Neural-network predictions for real and hypothetical materials (not calculations)

We ran ML-r²SCAN on Y3Mg2Co18P40 [Im-3] and found that its bulk modulus B is 158 GPa.
When CuMnCrS4 [Imma] is calculated with ML-r²SCAN, the transverse speed of sound is 3.2 km s⁻¹.
When Nb4FePt3 [Pmmm] is calculated with ML-r²SCAN, the 650 nm reflectance is 64 %.
We ran ML-r²SCAN with HSE06 band edges on the point defect Pd(i) in ordered Cd0.5Zn0.5Te0.5Se0.5 [R3m] (in the growth that favours it most) (remark: further charges may be stable) and found that its formation energy in the 0 charge state with the Fermi level at the valence band maximum is 1.5 eV.